These calculated values have been blurred a little, so none is exact

Crystal	Symmetry	System	Theory	Remark	Result
monoclinic HfO2	P21/c	nearest-neighbour configuration of Ca substituting for Hf and Sr at a site normally held by Hf	approximate HSE06	the host may rearrange around Ca_Hf–Sr_Hf(0); the host may rearrange around Ca_Hf(0); the host may rearrange around Sr_Hf(0)	pair binding energy at total charge 0 0.61 eV
Si-I	-	Pt substituting for Si paired with an extra, interstitial F atom	approximate HSE06	-	binding energy (positive if they attract) (between neutral defects) 1.88 eV
wurtzite GaN	P63mc	O_N substitution beside a Ge_Ga substitution	approximate HSE06	-	binding energy evaluated at the valence band's top -0.97 eV